- Ta (110) contact to monolayer Sb2Te3: ML-r2SCAN+rVV10 with HSE06 band edges (remark: this method failed a lab check) electron barrier -0.10 eV
- K2Ag4Ge2Se5 [C2/m]: ML-r2SCAN, quasi-harmonic to first order mean linear thermal expansion at 300 K by r2SCAN 23.3 10⁻⁶/K
- AlNdGe2O7 [#14]: ML-DFT-r2SCAN electron effective mass 0.43 m_e
- SrHf4Ta6O24 [#148]: ML-DFT-r2SCAN bulk modulus 153 GPa
- GaZnScCa(110) surface [#216]: ML-DFT-r2SCAN work function 3.34 eV
- a-HfSiO4 covered by Nb3Si: ML-DFT-r2SCAN (remark: a learned potential made the glass) unrelaxed work of separation 1.56 J/m²
- Fm-3m Pt (110) grown on P63/mmc Hf3Al3C5 (0001), lattice match 2: ML-r2SCAN+rVV10 (remark: this method failed a lab check) work of separation 4.85 J/m²
- NiCu2O3 [#59]: ML-DFT-HSE06 electronic permittivity 5.49
- Ca3Nb on amorphous SiO2: ML-DFT-r2SCAN (remark: a learned potential made the glass; this method failed a lab check) effective work function 3.00 eV
- KGeO5P [#33], vacant O site: ML-r2SCAN with HSE06 band edges (remark: further charges may be stable) transition level above valence band (+1/0) 3.08 eV
- ZnGeP2 [#122], Ge-on-Zn antisite: ML-DFT-HSE06 (remark: further charges may be stable) transition level above valence band (+1/0) 1.43 eV
- amorphous Sr0.6Si0.4O1.4 on 4H-SiC: ML-r2SCAN with hybrid band edges (remark: a learned potential made the glass; this method failed a lab check) electron barrier 0.97 eV